Surrogate-model predictions

1. Cu2HgGeS4(110)/Gd3BiO3(20-1) junction: estimated r2SCAN+rVV10 work of separation 1.69 J/m²
2. I4/m Ta4N5(001) on R3m NiS(10-11): estimated r2SCAN+rVV10 work of separation 1.64 J/m²
3. TiO2(110) [P42/mnm]/MnTe(10-10) junction: estimated r2SCAN+rVV10 work of separation 0.73 J/m²
4. LiOH(001)/hexagonal GaN(10-10) junction: estimated r2SCAN+rVV10 work of separation 0.79 J/m²
5. SrTiO3(110)/SrSnO3(010) junction: estimated r2SCAN+rVV10 work of separation 1.34 J/m²
6. BaO(100)/CaF2(110) junction: estimated r2SCAN+rVV10 work of separation 0.53 J/m²
7. MnO2(100)/Cs2O(0001) junction: estimated r2SCAN+rVV10 work of separation 0.73 J/m²
8. I4/mmm NbPd3(112) on P63/mmc Hf(10-10): estimated r2SCAN+rVV10 work of separation 4.24 J/m²
9. Pt(001) deposited on anti-CdI2-type Ta2C(0001): estimated r2SCAN+rVV10 (remark: this method has passed no lab check, and failed one on pairs that react) work of separation 6.9 J/m²
10. PtIn2(111)/RuB2(100) junction: estimated r2SCAN+rVV10 work of separation 2.3 J/m²
11. Pnnm CuSe2(010) on R-3c NaNO3(10-11): estimated r2SCAN+rVV10 (remark: this method failed a lab check: work of separation) work of separation 0.21 J/m²
12. Fe3Al(100)/Hf3Al3C5(0001) junction: estimated r2SCAN+rVV10 work of separation 3.34 J/m²